# Estimates from a network trained on simulations for real and hypothetical materials (not simulated directly)

Lu3Fe7Co2 (R-3m) by ML-r²SCAN -> modulus of rigidity 63 GPa